Estimated by a model fitted to DFT

With surrogate HSE06, we obtain for N migration by the interstitial mechanism in GaSb (F-43m) (zinc-blende, charge +1) a migration energy of 0.95 eV.
With ML-predicted HSE06, we obtain for the I_O–V_O complex in charge state +1 in tetragonal ZrO2 a hopping barrier for long-range diffusion of 3.79 eV.
Calculations on the +2 state of interstitial Ta in Cu2O (cuprite) with ML-r2SCAN yield a long-range migration barrier of 0.82 eV.
Calculations on O migration by the interstitial mechanism in GaN (P63mc) (wurtzite, charge -2) with ML-r2SCAN yield a kinetic barrier to long-range diffusion of 1.62 eV.
With ML-estimated HSE06, we obtain for F_As bound to a nearest-neighbour As vacancy in the +1 charge state in zinc-blende AlAs a kinetic barrier to long-range diffusion of 2.52 eV.
Calculations on migration of interstitial tellurium in YF3 (Pnma) (orthorhombic, charge 0) with estimated HSE06 yield a hopping barrier for long-range diffusion of 0.68 eV.
Calculations on diffusing Cu interstitials, q = +2 in Y2O3 (bixbyite) with surrogate HSE06 yield a rate-limiting migration barrier of 0.94 eV.
With ML-r2SCAN, we obtain for the +4 state of the interstitial W atom in BeO (P63mc) (wurtzite) a diffusion barrier of 2.84 eV.
Calculations on Nb_Al–V_Al pair in charge state -1 in Al2O3 (corundum) with ML-r2SCAN yield a long-range migration barrier of 2.83 eV.
Calculations on Mg atom at an interstitial site in the 0 charge state in monoclinic HfO2 with ML-predicted r2SCAN yield an activation energy for migration of 2.22 eV.
With estimated r2SCAN, we obtain for the interstitial Ti atom carrying total charge +1 in C (diamond-cubic) an activation energy for migration of 2.03 eV.
With ML-predicted r2SCAN, we obtain for the interstitial La atom carrying total charge +1 in 4H-SiC a migration barrier of 2.4 eV.
With ML-HSE06, we obtain for the Cu interstitial carrying total charge 0 in GaAs (F-43m) (zinc-blende) an activation energy for migration of 0.31 eV.
Calculations on migration of interstitial arsenic in SnO (P4/nmm) (tetragonal, charge +3) with estimated r2SCAN yield a migration barrier of 1.1 eV.
Calculations on interstitial tantalum diffusion in TiO2 (I41/amd) (anatase, charge +5) with ML-predicted HSE06 yield a long-range migration barrier of 2.39 eV.
With ML-predicted HSE06, we obtain for the +1 state of N interstitial in HfSiO4 (zircon-type) a migration barrier of 2.2 eV.